At the ML-r2SCAN+rVV10 level, amorphous zirconium barium hafnium oxide (Ba/(Zr+Ba+Hf) = 0.23, Hf/(Zr+Ba+Hf) = 0.14) (remark: a learned potential made the glass) shows a mass density (ρ) of 5.86 g/cm3.